# Properties predicted by machine learning for real and hypothetical materials (not calculations)

With ML-r²SCAN, we obtain for trigonal OCu2AgAs2 (P-3m1) an optical reflectivity R at 550 nm of 49.3 %.
With ML-r²SCAN, we obtain for orthorhombic Na3Sc2GaP6O21 (Amm2) an energy separation ΔE to the next valence band of 0.012 eV.